Values estimated by a neural network for known or invented materials (not simulated directly):

Task: estimate the ML-HSE06 result for amorphous As₀.₅Te₀.₃₄Ge₀.₀₈Ga₀.₀₈ (remark: a learned potential made the glass).
Answer: predicted electronic band gap ignoring tail states 1.47 eV

Task: estimate the ML-r²SCAN result for amorphous Si₀.₇₇Ca₀.₂₃Ox (remark: a learned potential made the glass).
Answer: predicted band gap including tail states 4.45 eV

Q: What does ML-r²SCAN give for amorphous Si₀.₈₄La₀.₁₆Ox (remark: a learned potential made the glass)?
A: The predicted band gap including tail states is 4.56 eV.

Q: What does ML-HSE06 give for amorphous silicon lanthanum yttrium oxynitride (Si₀.₅₆La₀.₂₈Y₀.₁₆O₁.₄₃₁N₀.₂₃₃) (remark: a learned potential made the glass)?
A: The predicted band gap including tail states is 4.80 eV.

Q: What does ML-r2SCAN+D3 give for amorphous Se₀.₅₈Ge₀.₄₂ (remark: a learned potential made the glass)?
A: The predicted electronic band gap ignoring tail states is 1.63 eV.

Task: estimate the ML-r2SCAN+D3 result for amorphous Te₀.₈₅Ga₀.₀₉Si₀.₀₆ (remark: a learned potential made the glass).
Answer: predicted electronic band gap ignoring tail states 0.93 eV

Task: estimate the ML-r²SCAN result for amorphous Si72Y28 oxide (remark: a learned potential made the glass).
Answer: predicted band gap including tail states 4.74 eV

Task: estimate the ML-r2SCAN+D3 result for amorphous Ge16Sb12Se72 (remark: a learned potential made the glass).
Answer: predicted electronic band gap ignoring tail states 1.58 eV

Q: What does ML-r²SCAN give for amorphous La₀.₄₅Al₀.₃₈Ta₀.₁₃Si₀.₀₄Ox (remark: a learned potential made the glass)?
A: The predicted band gap including tail states is 4.22 eV.

Q: What does ML-HSE06 give for amorphous S₀.₆₅Ge₀.₁₉O₀.₁₆ (remark: a learned potential made the glass)?
A: The predicted electronic band gap ignoring tail states is 3.30 eV.

Task: estimate the ML-r²SCAN result for amorphous Si₀.₇₅Al₀.₁₅Y₀.₁Ox (remark: a learned potential made the glass).
Answer: predicted band gap including tail states 4.82 eV

Task: estimate the ML-HSE06 result for amorphous Te₀.₄₇Si₀.₂₁Ga₀.₁₇S₀.₁₅ (remark: a learned potential made the glass).
Answer: predicted electronic band gap ignoring tail states 1.90 eV